Machine-learning estimates, not calculations

Calculations on F-43m AlAs(110) on R-3m RbHoSe2(0001) with estimated r2SCAN+rVV10 yield an interface separation energy of 0.16 J m-2.

Calculations on trigonal SiTe2(10-10)/rhombohedral NaLuS2(0001) with estimated r2SCAN+rVV10 (remark: this method failed a lab check: work of separation) yield an interface separation energy of 0.41 J m-2.

Calculations on AgMg(110) deposited on MgWO4(−111) with estimated r2SCAN+rVV10 (remark: this method failed a lab check: a work of adhesion's change between two substrates) yield a work of interfacial separation per unit area of 0.89 J m-2.

Calculations on cubic SrHg(100)/hexagonal WSe2(0001) with estimated r2SCAN+rVV10 (remark: this method failed a lab check: work of separation) yield an interface separation energy of 1.07 J m-2.

Calculations on Pm-3m NdZn(100) on Fd-3m LaNi2(111) with estimated r2SCAN+rVV10 yield an interface separation energy of 2.38 J m-2.

With estimated r2SCAN+rVV10, we obtain for P42/mnm RuO2(110) on P21/c Ba2Bi2O5(100) (remark: this method failed a lab check: work of separation) an interface separation energy of 1.26 J m-2.

Calculations on cubic La(110)/cubic Cr(100) with estimated r2SCAN+rVV10 yield an interface separation energy of 2.25 J m-2.

With estimated r2SCAN+rVV10, we obtain for Fm-3m Th(100) on Fd-3m Y2Ti2O7(100) (remark: this method failed a lab check: work of separation) an interface separation energy of 1.95 J m-2.